Rough figures, taken from calculations and perturbed at random.

The segregation energy (from the interior of Ge) for antimony occupying Ge or Si lattice sites at the interface of germanium on (001)-oriented silicon (0.84×10¹⁴ per cm²), according to approximate r²SCAN, is about -0.17 eV.
We report the approximate r²SCAN segregation energy (from the interior of Si0.5Ge0.5) for the Si0.5Ge0.5/Ge(001) heterojunction with an interfacial Ge or Si atom replaced by In (1.55×10¹⁴ per cm²) (remark: the alloy is an ordered stand-in) as -0.20 eV.
Question: For Ga in place of Ge or Si at the interface of Si0.5Ge0.5 on Si(111) (1.95×10¹⁴ per cm²) (remark: the alloy is an ordered stand-in), what is the segregation energy (from the interior of Si) in approximate r²SCAN? Answer: about -0.2 eV.
Our approximate r²SCAN estimate of the segregation energy (from the interior of GaN) for Al- or Ga-site Sn at the Al0.25Ga0.75N-on-GaN(0001) interface (0.95×10¹⁴ per cm²) is 0.0 eV.
Density functional theory with approximate r²SCAN puts the segregation energy (from the interior of In0.5Ga0.5As) for Cd replacing Al, Ga or In at the interface of In0.5Al0.5As grown on (001) In0.5Ga0.5As (1.44×10¹⁴ per cm²) at about -0.04 eV.
